| compound | symmetry | method | remark | predicted band gap [eV] |
|---|---|---|---|---|
| tetragonal Bi2SrO4Se | No. 123 | ML-hybrid DFT (HSE06) | - | 0.19 |
| triclinic Al7Ba6O16F | No. 2 | ML-hybrid DFT (HSE06) | - | 5.34 |
| monoclinic indium protactinium oxide InPaO4 | No. 12 | ML-DD-RSH-CAM with spin-orbit coupling | - | 5.44 |
| monoclinic ordered BaGa0.5Al1.5S4 | No. 6 | ML-hybrid DFT (HSE06) | - | 4.07 |
| cubic neodymium copper ruthenium oxide NdCu3Ru4O12 | No. 204 | ML-hybrid DFT (HSE06) | 4f levels left out | 0.00 |
| triclinic W4Zr2LuLaO16 | No. 1 | ML-hybrid DFT (HSE06) | - | 1.56 |
| Rb3LuF6 | I4/m | ML-hybrid DFT (HSE06) | - | 7.44 |
| cubic CdPb7Ge8O24 | No. 221 | ML-DD-r2SCANH with spin-orbit coupling | - | 2.27 |
| rhombohedral hafnium tin nitride HfSnN2 | No. 160 | ML-hybrid DFT (HSE06) | - | 1.36 |
| monoclinic yttrium aluminum gallium sulfide Y3AlGa2S9 | No. 5 | ML-hybrid DFT (HSE06) | - | 3.15 |
| monoclinic magnesium tungsten oxide MgW2O6 | No. 12 | ML-G0W0 with spin-orbit coupling | - | 1.97 |
| trigonal NiW2B3O9 | No. 165 | ML-hybrid DFT (HSE06) | - | 1.44 |
| Rb3NaLi2Al2H12 | P-1 | ML-hybrid DFT (HSE06) | - | 4.38 |
| Mg2Al2Se5 | P-3m1 | ML-evGW0 | - | 2.95 |
| Cs2PbUS4 | R-3 | ML-hybrid DFT (HSE06) | - | 2.39 |
| monoclinic MoMnPr2Cs6P4O20 | No. 11 | ML-hybrid DFT (HSE06) | 4f levels left out | 3.27 |
| tetragonal InBa7Se8Br8 | No. 121 | ML-hybrid DFT (HSE06) | - | 1.56 |
| Ba3Pd2S | P63/mmc | ML-GW (G0W0@HSE06) | - | 1.08 |
| trigonal calcium lanthanum oxide Ca9La2O12 | No. 164 | ML-hybrid DFT (HSE06) | - | 4.82 |
| rhombohedral ordered Mg0.25Zn0.75S | No. 148 | ML-hybrid DFT (HSE06) | - | 3.58 |
| orthorhombic strontium nickel silicide SrNiSi | No. 62 | ML-hybrid DFT (HSE06) | - | 0.00 |
| Tl4AtCl3 | Cmmm | ML-hybrid DFT (HSE06) | - | 2.35 |
| trigonal magnesium indium iron fluoride MgIn2Fe3F16 | No. 149 | ML-hybrid DFT (HSE06) | - | 1.17 |
| triclinic Cs6Ta5ReOBa2F32 | No. 1 | ML-hybrid DFT (HSE06) | - | 2.38 |
| triclinic C22H20Ru2N4O12P2 | No. 2 | ML-hybrid DFT (HSE06) | - | 2.86 |
| In2Sn2S5 | C2/m | ML-hybrid DFT (HSE06) | - | 0.61 |
| InCl3 | P21/c | ML-hybrid DFT (HSE06) | - | 4.51 |
| V2Si3 | P3m1 | ML-hybrid DFT (HSE06) | - | 0.00 |
| Ra2BiO2I2Cl | P4/nmm | ML-hybrid DFT (HSE06) | - | 2.99 |
| monoclinic C3N3Br3 | No. 15 | ML-hybrid DFT (HSE06) | - | 4.66 |
| Gd4Hf10Ni3Te18 | P63/mmc | ML-hybrid DFT (HSE06) | - | 0.00 |
| trigonal iron platinum silicide Fe2PtSi2 | No. 152 | ML-hybrid DFT (HSE06) | - | 0.00 |